Estimates from a network trained on simulations for possibly hypothetical materials (not calculations):

Compound  Theory  Remark  Ideal work of separation (W_sep) [J/m²]
K(110) coating on wolframite-type ZnWO₄(010)  ML-r2SCAN+rVV10  this method failed a lab check  0.8
Os(0001) coating on orthorhombic perovskite-type CaTiO₃(001)  ML-r2SCAN+rVV10  this method failed a lab check  1.3